Compound  Functional  Remark  Result
TaN(100)/ML WSi2N4 contact  ML-r2SCAN+rVV10 with HSE06 band edges  this method failed a lab check  n-SBH 0.09 eV
ZrZn/GaP(110) Schottky contact  ML-r2SCAN  -  energy per unit interface area -0.35 J m⁻²